orthorhombic RbPdPaS3 in Cmcm, No. 63, Pa self-interstitial, at the defect's most favorable μ limit | ML-r²SCAN with HSE06 band edges (remark: further charges may be stable) | midgap formation energy 3.86 eV
Mg2ZnSe2S in Cmc21, Li on Zn's site, in the growth that favours it most | ML-r²SCAN with HSE06 band edges (remark: further charges may be stable) | midgap formation energy 0.10 eV
rhombohedral Y3InO6 in R-3, No. 148, Ti substituting for Y, at the defect's most favorable μ limit | ML-r²SCAN with HSE06 band edges (remark: further charges may be stable) | midgap formation energy 0.74 eV
monoclinic Cd3(SbO4)2 in P21/c, No. 14, O self-interstitial, at the defect's most favorable μ limit | ML-r²SCAN with HSE06 band edges (remark: further charges may be stable) | midgap formation energy 2.53 eV
Ag2ZnSiSe4 in I-4, P on Si's site, in the growth that favours it most | ML-r²SCAN with HSE06 band edges (remark: further charges may be stable) | midgap formation energy 0.79 eV
orthorhombic In4As3P in Pmm2, No. 25, N substituting for P, at the defect's most favorable μ limit | ML-r²SCAN+rVV10 with HSE06 band edges (remark: further charges may be stable) | midgap formation energy 1.83 eV
orthorhombic Ca3HgO4 in Pmn21, No. 31, Ca self-interstitial, at the defect's most favorable μ limit | ML-r²SCAN with HSE06 band edges (remark: further charges may be stable) | midgap formation energy 2.28 eV
tetragonal Cs3ReO4 in I-42m, No. 121, O self-interstitial, at the defect's most favorable μ limit | ML-r²SCAN with HSE06 band edges (remark: further charges may be stable) | midgap formation energy 0.96 eV